- La3Te2 [C2/m, #12]: ML-r²SCAN+rVV10 shear modulus 24.5 GPa
- BiPt2S7F24 [R3m], (11-20) surface: ML-r²SCAN+rVV10 ionization potential 7.84 eV